Properties predicted by machine learning for possibly hypothetical materials (not first-principles results)

formula	symmetry	functional	remark	predicted band gap [eV]
Er3CuGeS7	P63	ML-evGW0	4f levels left out	2.99
K2SrO2	Cmcm, orthorhombic	ML-HSEsol	-	3.17
Ba2Sr4Hf3Al2As6N4	I-4, tetragonal	ML-DD-r2SCANH with spin-orbit coupling	-	1.64
SrPdInSn	R3m, rhombohedral	ML-hybrid DFT (HSE06)	-	0.00
ZnCoMnF6	P-31c, trigonal	ML-hybrid DFT (HSE06)	-	4.66
Be3Ge8P14	P2_1/c, monoclinic	ML-hybrid DFT (HSE06)	-	1.20
Ag16InGa7B8O32	I-4	ML-evGW0	-	2.26
C8H24Br2N2O	C2/c, monoclinic	ML-hybrid DFT (HSE06)	-	6.12
Sr10Mg2Zn3Hg5S20	I-42m	ML-hybrid DFT (HSE06)	-	2.39
Hg2Zn3TeS4	Cm	ML-hybrid DFT (HSE06)	-	1.10
Tl2Na2ThSe4	C2/m, monoclinic	ML-hybrid DFT (HSE06)	-	2.29
Ba3MnAmS6	R-3c	ML-hybrid DFT (HSE06)	-	0.20
Zr4GeTa2O14	C2/c	ML-hybrid DFT (HSE06)	-	3.62
In4SiO8	C2/m, monoclinic	ML-hybrid DFT (HSE06)	-	2.91
YAlWN4	I4/mmm, tetragonal	ML-hybrid DFT (HSE06)	-	1.73
LiAlSn	F-43m, cubic	ML-hybrid DFT (HSE06)	-	0.25